ML-r2SCAN gives Ru<sub>2</sub>Mo<sub>5</sub> (space group C2/m, No. 12) an interband ε2 (0.5 eV) of 108.
ML-r²SCAN+rVV10 gives Sr<sub>3</sub>Zn<sub>2</sub>Sb<sub>4</sub> (space group C2/m, No. 12) an interband ε2 (0.5 eV) of 2.8.
ML-r²SCAN with HSE06 band edges predicts that K on Mg's site in Mg2BiTaO6 (space group C2/m) (remark: further charges may be stable) has a transition level below conduction band (+1/0) of 3.6 eV.
ML-r2SCAN predicts that Pu<sub>3</sub>Nb<sub>2</sub>Sn<sub>6</sub> (space group I4/m, No. 87) has an interband ε2 (5 eV) of 11.
ML-r²SCAN+rVV10 predicts that Al<sub>2</sub>CuGaTe<sub>4</sub> (space group I-42m, No. 121) has a vibrational free energy (600 K) of -183 meV/atom.
ML-r²SCAN+rVV10 predicts that Sr<sub>2</sub>Ca<sub>4</sub>Mg<sub>3</sub>Sb<sub>6</sub> (space group Cc, No. 9) has an isochoric specific heat at 298 K of 0.31 J/(g K).
ML-r²SCAN+rVV10 gives BaPdAs (space group P-6m2, No. 187) a reflectance (633 nm) of 47 %.
ML-r2SCAN predicts that the (001) face of VCoAs (space group Pnma, No. 62) has a tensile surface stress averaged over directions of 1.1 N/m.
ML-r2SCAN predicts that HgPuV2O8 (space group C2/m) has an elastic constant (C12) of 34 GPa.
ML-r2SCAN predicts that C<sub>13</sub>H<sub>10</sub>ClNO (space group C2/c, No. 15) (calculated at 300 K) has a frequency below which heat is carried (90%) of 140 cm-1.
ML-r2SCAN gives Fe3LaGe5 (space group P6/mmm) a spin polarisation of current of 33 %.
ML-r2SCAN predicts that Ti<sub>2</sub>GaGe<sub>3</sub> (space group Cmmm, No. 65) has an interband ε2 (3 eV) of 22.